Estimates for ideal, clean interfaces

With ML-r2SCAN+rVV10, we obtain for a TiAl(101)/V-terminated SrVO3(001) (cubic perovskite type) stack (remark: this method has passed no lab check, and failed one on pairs that react) a work of interfacial separation per unit area of 2.5 J m-2.

Calculations on BN(0001) [P6_3/mmc] on ThCl4(100) [I4_1/amd] with ML-r2SCAN+rVV10 yield an interface separation energy of 0.2 J m-2.

Calculations on ScAlO3(110) [Pnma] on MnTiO3(0001) [R-3] with ML-r2SCAN+rVV10 yield an interface separation energy of 2 J m-2.

With ML-r2SCAN+rVV10, we obtain for Pmmn Cu3Al(100) on P42/mnm RuO2(100) an interface separation energy of 2.7 J m-2.